Surrogate-model predictions

diamond cubic Si, (Co_{i}–Bi_{Si}) defect complex
functional: estimated HSE06
binding energy (positive if they attract) (Bi_Si(0) + Co_i(0) → Bi_Si–Co_i(0)): 0.24 eV

BN (No. 216), (C_{i}–Mg_{B}) defect complex
functional: estimated HSE06
binding energy (positive if they attract) (Mg_B(-1) + C_i(-2) → Mg_B–C_i(-3)): -0.07 eV

cubic InP (No. 216), (Cr_{i}–F_{P}) defect complex
functional: ML-HSE06
remark: shallow levels aren't counted
transition level above valence band (+2/+1): 0.76 eV

sinoite (Si2N2O), vanadium interstitial complexed with an oxygen-on-nitrogen antisite
functional: ML-estimated HSE06
binding energy (positive if they attract) (O_N(+1) + vanadium_i(0) → O_N–vanadium_i(+1)): 1.54 eV

β-SiC, (Cu_{i}–As_{C}) defect complex
functional: surrogate HSE06
remark: shallow levels aren't counted
transition level above valence band (+2/0): 1.68 eV

gallium oxide (Ga2O3) (No. 12), diffusion of the Ag_{Ga}-V_{Ga} complex, β-phase, charge state -5
functional: ML-HSE06
migration barrier: 1.97 eV

gallium arsenide (GaAs) (No. 216), diffusion of the F_{As}-V_{As} complex, zinc-blende, charge state +1
functional: ML-predicted r2SCAN
migration barrier: 2.42 eV

wurtzite ZnO, (N_{i}–In_{Zn}) defect complex
functional: surrogate HSE06
binding energy (positive if they attract) (between neutral defects): 1.51 eV

cubic BAs (No. 216), (O_{i}–Nb_{B}) defect complex
functional: surrogate HSE06
binding energy (positive if they attract) (Nb_B(+1) + O_i(0) → Nb_B–O_i(+1)): 0.48 eV

α-quartz SiO2 (No. 154), (N_{O}–As_{O}) defect complex
functional: ML-predicted HSE06
binding energy (positive if they attract) (As_O(+2) + N_O(+1) → As_O–N_O(+3)): 2.23 eV

molybdenum sulfide (MoS2) (No. 194), interstitial tantalum (Ta_{i}) diffusion, bulk 2H, charge state +2
functional: estimated HSE06
migration barrier: 1.57 eV

alpha-Al2O3 (No. 167), (O_{i}–F_{i}) defect complex
functional: ML-estimated HSE06
binding energy (positive if they attract) (F_i(0) + O_i(+1) → F_i–O_i(+1)): 1.01 eV